Machine-learning estimates, not calculations

Pm-3m ScRh3(100) on I4/mmm Pt2Si(112)
functional: ML-predicted r2SCAN+rVV10
work of interfacial separation: 3.91 J/m²

tetragonal Nb5Se4(110) grown on tetragonal Y2Ge2O7(001)
functional: ML-predicted r2SCAN+rVV10
remark: this method failed a lab check: work of separation
work of interfacial separation: 0.92 J/m²

Ti(0001) bonded to TiO2(001) (brookite type)
functional: ML-predicted r2SCAN+rVV10
remark: this method failed a lab check: a work of adhesion's change between two substrates
work of separation (WoS): 3.55 J/m²

tetragonal Mo5Ge3(110) grown on SiO2(100) (P4_12_12)
functional: ML-predicted r2SCAN+rVV10
remark: this method failed a lab check: work of separation
work of interfacial separation: 2.61 J/m²

hexagonal CrSi2(10-10) grown on NaCl-type NaI(100)
functional: ML-predicted r2SCAN+rVV10
work of interfacial separation: 0.65 J/m²

Cmcm Pd3Te2(010) on Pm-3m KMgH3(100)
functional: ML-predicted r2SCAN+rVV10
remark: this method failed a lab check: work of separation
work of interfacial separation: 0.82 J/m²

tetragonal PdHg(101) grown on orthorhombic Si2N2O(110)
functional: ML-predicted r2SCAN+rVV10
remark: this method failed a lab check: work of separation
work of interfacial separation: 1.28 J/m²

CrB-type TaB(010) grown on hexagonal Hf2S(10-10)
functional: ML-predicted r2SCAN+rVV10
work of interfacial separation: 3.68 J/m²